Machine-learning estimates, not calculations

Crystal & Symmetry & System & Method & Result \\
\hline
beta-Si3N4 & P63/m & S on N's site next to a vacancy of Si & ML-HSE06 & binding energy (positive if they attract) (Fermi level at the valence band's top) 3.64 eV \\
wurtzite AlN & P63mc & K on Al's site next to a vacancy of N & ML-estimated HSE06 & binding energy (positive if they attract) (between neutral defects) 6.32 eV \\
rock-salt magnesium monoxide & - & Cu$_{i}$-F$_{i}$ pair & ML-HSE06 & binding energy (positive if they attract) (Cu_i(+2) + F_i(-1) → Cu_i–F_i(+1)) 1.25 eV \\
monoclinic hafnium(IV) oxide & P2$_{1}$/c, No. 14 & V$_{O}$-Ni$_{i}$ pair & surrogate HSE06 & binding energy (positive if they attract) (v_O(+2) + Ni_i(+2) → v_O–Ni_i(+4)) -0.58 eV \\
diamond cubic Si & Fd-3m & Bi on Si's site next to interstitial Mn & surrogate HSE06 & binding energy (positive if they attract) (Bi_Si(0) + Mn_i(0) → Bi_Si–Mn_i(0)) 0.44 eV \\
α-quartz silicon(IV) oxide & - & Ba$_{Si}$-Br$_{O}$ pair & ML-HSE06 & binding energy (positive if they attract) (Ba_Si(-1) + Br_O(+1) → Ba_Si–Br_O(0)) 3.13 eV \\
tetragonal tin(II) oxide & - & I$_{O}$-N$_{O}$ pair & estimated HSE06 & binding energy (positive if they attract) (between neutral defects) 1.03 eV \\
ceria (ceric oxide) & - & Re$_{Ce}$-Cu$_{i}$ pair & estimated HSE06 & binding energy (positive if they attract) (Re_Ce(+2) + Cu_i(+1) → Re_Ce–Cu_i(+3)) 0.56 eV \\
zinc-blende gallium monophosphide & - & Se$_{P}$-Si$_{Ga}$ pair & ML-HSE06 & binding energy (positive if they attract) (Fermi level at the valence band's top) -0.62 eV \\
3C-carborundum & F$\bar{4}$3m, No. 216 & Li$_{Si}$-O$_{C}$ pair & ML-estimated HSE06 & binding energy (positive if they attract) (Fermi level at the conduction band's bottom) 3.89 eV \\
C & Fd-3m & Al on C's site next to I on C's site & estimated HSE06 & binding energy (positive if they attract) (Al_C(-1) + I_C(-1) → Al_C–I_C(-2)) 0.21 eV \\
wurtzite gallium mononitride & P6$_{3}$mc, No. 186 & Ca$_{Ga}$-Cr$_{i}$ pair & surrogate HSE06 & binding energy (positive if they attract) (Fermi level at the valence band's top) 1.51 eV \\
cubic yttrium sesquioxide & - & Ti$_{Y}$-Ti$_{Y}$ pair & ML-predicted HSE06 & binding energy (positive if they attract) (between neutral defects) 0.4 eV \\
anatase (titanium(IV) oxide) & - & Al$_{Ti}$-Na$_{Ti}$ pair & estimated HSE06 & binding energy (positive if they attract) (Al_Ti(-1) + Na_Ti(0) → Al_Ti–Na_Ti(-1)) 0.63 eV \\
rutile tin(IV) oxide & P4$_{2}$/mnm, No. 136 & Mg$_{Sn}$-P$_{O}$ pair & ML-predicted HSE06 & binding energy (positive if they attract) (Fermi level at the conduction band's bottom) 0.04 eV \\
zinc-blende indium monophosphide & F$\bar{4}$3m, No. 216 & Ga$_{P}$-Ta$_{In}$ pair & ML-estimated HSE06 & binding energy (positive if they attract) (Ga_P(-1) + Ta_In(+2) → Ga_P–Ta_In(+1)) 1.17 eV \\
indium gallium zinc oxide (InGaZnO$_{4}$) & P2/m, No. 10 & Sn$_{Zn}$-N$_{i}$ pair, ordered mixed crystal & ML-HSE06 & binding energy (positive if they attract) (Fermi level at mid-gap) 0.19 eV \\
cubic zinc monoselenide & - & S$_{Se}$-Sc$_{Zn}$ pair & surrogate HSE06 & binding energy (positive if they attract) (Fermi level at mid-gap) 0.11 eV \\
zinc-blende SiGe & F-43m & Ag on Si's site next to interstitial Co, an ordered alloy & estimated HSE06 & binding energy (positive if they attract) (Ag_Si(0) + Co_i(+1) → Ag_Si–Co_i(+1)) 0.45 eV \\
α-aluminum(III) oxide & - & K$_{Al}$-N$_{i}$ pair & surrogate HSE06 & binding energy (positive if they attract) (K_Al(0) + N_i(+2) → K_Al–N_i(+2)) 1.68 eV \\
HfZrO4 & Pc & Ag on Zr's site next to Si on Hf's site, an ordered alloy & estimated HSE06 & binding energy (positive if they attract) (Ag_Zr(0) + Si_Hf(+1) → Ag_Zr–Si_Hf(+1)) 0.85 eV \\
zincite (zinc monoxide) & - & Ca$_{Zn}$-N$_{i}$ pair & ML-HSE06 & binding energy (positive if they attract) (Ca_Zn(0) + N_i(-1) → Ca_Zn–N_i(-1)) 0.3 eV \\
CuAu-I ordered In$_{0.5}$Ga$_{0.5}$As & P$\bar{4}$m2, No. 115 & complex formed by rhenium incorporated on the indium sublattice and vanadium at an interstitial site, ordered mixed crystal & estimated HSE06 & binding energy (positive if they attract) (Fermi level at mid-gap) 0.44 eV \\
monoclinic ZrO2 & P21/c & Ge on Zr's site next to W on Zr's site & ML-estimated HSE06 & binding energy (positive if they attract) (between neutral defects) 0.2 eV \\